Estimates, from a fitted model

Columns: ML-estimated energy gap [electronvolts]; ML-estimated Debye temperature Θ_D [K]
Si0.75Ge0.25O2: 7.32 510
Al0.9Ga0.1As: 2.25 380
Al0.58Ga0.42N: 4.71 770
BaAl2SiSe6: 3.19 230
B4O3P2: 3.59 510
monoclinic Cs2Ge(HfS3)2 (P2_1/c, monoclinic): 2.09 200
Se3AsI2: 1.69 130
Mg1.4Be0.6SbN3: 2.80 570
BaAlAuO3F2: 2.71 300
BaGeP2: 1.48 270
KAl5Zn4Se12: 3.00 240
Cu2SnS2Se: 1.03 260
TlBi3S5: 0.91 180
CsCeS3: 2.26 210
Sb(InS2)3: 1.91 220
Ge0.04Si1.96Te3: 1.75 150
Ag3RhSO5: 1.84 230
rhombohedral Bi1.23Sb0.77Te1.26Se1.74 (R-3m, rhombohedral): 0.25 180
Sr2Nd3V3Ge4O22: 3.19 400
Dy7AlIr4O20: 0.90 360
Y3DyO6: 5.35 450
Yb0.3Ti0.7HCl: 1.11 320
La4BiGdO9: 3.56 340
Sn0.8Co0.2O2: 2.96 520